Output of a DFT surrogate for materials that may not exist (not first-principles results):

ML-GW (G0W0@HSE06) run on Cu2ZnSnTe2Se2 (C2) finished: predicted band-gap energy = 0.56 eV
ML-r²SCAN run on rhombohedral Y8PTe3Se3 (R-3m, no. 166) finished: ωp = 2.32 eV
ML-r²SCAN+rVV10 run on cubic LuPd (110)/triclinic CaGe2O5 (100) junction (remark: this method failed a lab check) finished: ideal work of separation (W_sep) = 2.99 J/m²
ML-r²SCAN+rVV10 run on tetragonal TiAl (110)/orthorhombic ZnSiN2 (120) junction (remark: this method failed a lab check) finished: ideal work of separation (W_sep) = 2.72 J/m²
ML-r²SCAN run on monoclinic Sb5O4Nb3 (C2/m, no. 12) finished: incompressibility = 72 GPa
ML-GGA-PBEsol run on (101) tetragonal IrSi surface (P4_32_12, no. 96) finished: workfunction = 5.13 eV
ML-r²SCAN run on (131) orthorhombic Ba2YB2O6F surface (Cmcm, no. 63) finished: VBM depth below vacuum = 4.98 eV
ML-r²SCAN run on tetragonal GaPdBa2O2 (P4/nmm, no. 129) (remark: without LO-TO splitting) finished: highest Γ-point phonon frequency = 462 1/cm
ML-r²SCAN with hybrid band edges run on MoS2 monolayer–amorphous Ti2Dy2O7 interface (remark: a learned potential made the glass; this method failed a lab check; 4f levels left out) finished: CBO (Ti2Dy2O7 relative to MoS2) = 2.13 eV
ML-HSE run on Cu(HSeO3)2 (P21/c) finished: high-frequency dielectric constant = 3.08
ML-HSE06 + spin-orbit coupling run on In0.875Al0.125P/CdS0.5Se0.5 on InP(110) (remark: this method failed a lab check) finished: conduction band offset of CdS0.5Se0.5 with respect to In0.875Al0.125P = -0.39 eV
ML-r²SCAN run on AlGaSb2 (001) with a TaNi3 overlayer finished: γ_int = 0.78 J/m²
ML-r²SCAN+rVV10 run on rhombohedral RhBa2Li (R3m, no. 160) finished: E_f = -0.14 eV per atom
ML-r²SCAN+rVV10 with HSE06 band edges run on orthorhombic MgCd2Se3 (Cmc2_1, no. 36), Se interstitial (remark: further charges may be stable) finished: (+1/0) charge transition level above the VBM = 0.45 eV
ML-r²SCAN run on La9ZnCo12Mo2 (R-3m), neutral Zn vacancy, Zn-rich finished: formation enthalpy = 1.40 eV
ML-r²SCAN+rVV10 run on (110) orthorhombic In3Au5 surface (Cmmm, no. 65) finished: surface energy γ = 0.80 J/m²